Within ML-r2SCAN with HSE06's shift, a-Ag0.74Ge0.19P0.07 (remark: a learned potential made the glass; this method failed a lab check) is found to have a predicted Tauc gap of 1.62 eV.
Within ML-r2SCAN, RaBaGa4O8 (Imm2, orthorhombic) is found to have a mean electron mass of 0.36 m_e.
a two-layer CaF2(H2S)2 slab was studied in ML-r2SCAN+rVV10 (remark: this method failed a lab check), where its work of separation equals 0.412 J/m².
MnPdF6 (R-3, rhombohedral) was studied in ML-r2SCAN+U (remark: without LO-TO splitting), where its top optical phonon equals 534 cm-1.